Estimated by a model fitted to DFT

Pm-3m Ti3InN(100) on Im-3m Mo(100) by ML-predicted r²SCAN+rVV10 → ideal work of separation 4.58 J/m^2
Ca(001) on V2C(111) (ζ-Fe2N structure) by ML-predicted r²SCAN+rVV10 (remark: this method has passed no lab check, and failed one on pairs that react) → ideal work of separation 2.09 J/m^2